Within ML-DFT (r2SCAN), a CdO₅Ti₂(001) slab in Pmmn, orthorhombic is found to have a valence band maximum below the vacuum level of 6.7 eV.
a Cu₂Mg₇S₈(001) slab in P2₁, monoclinic was studied in ML-DFT (r2SCAN), where its valence band maximum below the vacuum level equals 5.4 eV.